These calculated values have been blurred a little, so none is exact.

Entry for Hg0.4375Mg0.5625S0.5Se0.5/CdS on InP(001): approximate HSE06 + SOC hole barrier from the first layer into the second = about 0.04 eV.
Method: approximate hybrid DFT (HSE06); property: migration barrier (in all three dimensions); structure: S$_{\mathrm{i}}$ migration in tetragonal strontium titanium trioxide (charge state 0); value: 1.10 eV.
For the binding energy (positive if they attract) (between neutral defects) of the H$_{\mathrm{i}}$–H$_{\mathrm{i}}$ center in 2H-moly disulfide, approximate hybrid DFT (HSE06) yields about 2.99 eV.
The approximate r2SCAN+rVV10 with HSE06 band edges data give the conduction offset (film less substrate) for the NaTmS$_{2}$ (10-14)/BaMg$_{2}$Sb$_{2}$ (0001) heterojunction (remark: 4f levels left out) as about -0.5 eV.
